These calculated values have been blurred a little, so none is exact

Task: estimate the approximate HSE06 result for Sc substituting for Hf with the O vacancy as its nearest neighbour in ferroelectric orthorhombic HfO2.
Answer: complex binding energy, Sc_Hf(0) + v_O(+2) → Sc_Hf–v_O(+2) 0.43 eV